Approximate values from a learned model for real and hypothetical materials.

We ran ML-HSE on ordered TiPtGe0.5Si0.5 (#6) and found that its estimated band gap is 1.55 eV.

When Ag5DyO4 (#59) is calculated with ML-HSE (remark: 4f levels left out), the estimated band gap is 1.42 eV.

We ran ML-HSE on O3PdSc6Se2 (#12) and found that its estimated band gap is 0.00 eV.

When dibismuth tritelluride (#70) is calculated with ML-HSE, the estimated band gap is 0.67 eV.

We ran ML-G0W0 with spin-orbit coupling on Al3Ga2Mg6SbTe6 (#157) and found that its estimated band gap is 1.48 eV.

We ran ML-HSE on InLaO5Zr (#7) and found that its estimated band gap is 4.45 eV.

We ran ML-HSE on Cs2KLi2O6Re (#2) and found that its estimated band gap is 3.97 eV.

When PtSr2 (#12) is calculated with ML-HSE, the estimated band gap is 0.00 eV.

We ran ML-HSE on AsTaZr (#156) and found that its estimated band gap is 0.00 eV.

We ran ML-HSE on P2S6Se3Y10 (#194) and found that its estimated band gap is 0.00 eV.

When Ca2GePbTe4 (#12) is calculated with ML-HSE06+D3, the estimated band gap is 1.64 eV.

When Ca5Cd15Mn8O36 (#5) is calculated with ML-HSEsol, the estimated band gap is 2.59 eV.